La9Ni2Zn4O14 (C2/m, no. 12) by ML-HSE06 hybrid DFT => formation energy from the elements -2.7 eV/atom
Li3NpO4(OH)2 (Fdd2) by ML-r2SCAN meta-GGA => formation energy from the elements -2.1 eV/atom
K7AsSe2 (P2/m, no. 10) by ML-r2SCAN+rVV10 => formation energy from the elements -0.9 eV/atom
KV3O6(SeO3)2 (Cm, no. 8) by ML-r2SCAN meta-GGA => formation energy from the elements -1.9 eV/atom
H3PO4 (R3) by ML-r2SCAN+rVV10 => formation energy from the elements -1.6 eV/atom
Pt2Co3Zn (R-3m) by ML-r2SCAN meta-GGA => formation energy from the elements -0.1 eV/atom
BaGe2NbN5 (P21/c, no. 14) by ML-r2SCAN+rVV10 => formation energy from the elements -0.7 eV/atom
TaBe5RuAu3 (R3m, no. 160) by ML-r2SCAN meta-GGA => formation energy from the elements -0.2 eV/atom
Y8SnBi3Te4 (R-3m) by ML-r2SCAN+rVV10 => formation energy from the elements -1.4 eV/atom
U3V2O11(SeO4)3 (C2) by ML-r2SCAN+rVV10 => formation energy from the elements -2.1 eV/atom
ordered Ba0.5Ca0.5Se0.75S0.25 (P21, no. 4) by ML-r2SCAN meta-GGA => formation energy from the elements -2.3 eV/atom
Ti2Cu4Hg2Ge2Te11 (Pm, no. 6) by ML-r2SCAN+rVV10 => formation energy from the elements -0.3 eV/atom